Calculated results with some random noise added

Task: estimate the approximate HSE06 result for one Al atom in place of a host Hf atom and a single Lu atom replacing Hf side by side in monoclinic HfO2 in P21/c (remark: the host may rearrange around Al_Hf–Lu_Hf(0)).
Answer: binding energy of the complex formed via Al_Hf(0) + Lu_Hf(0) → Al_Hf–Lu_Hf(0) 1.18 eV